## Ge$_3$Y$_2$N$_6$ [#217]
ML-r2SCAN meta-GGA results
average volume per atom: 13 A^3/atom

## Ti2PdSi [P63/mmc]
ML-r2SCAN meta-GGA results
average volume per atom: 15 A^3/atom

## Pd$_2$Co$_2$PtTe$_6$ [#14]
ML-r2SCAN meta-GGA results
average volume per atom: 22 A^3/atom

## Sc$_8$SiTe$_3$ [#6]
ML-r2SCAN meta-GGA results
average volume per atom: 23 A^3/atom